B2 O6 Ru1 Sr1 in R-3c
functional: ML-r²SCAN
electron effective mass: 7.7 mₑ